GeI3 in R-3 | ML-r2SCAN+rVV10 | mean electron effective mass 1.06 m_e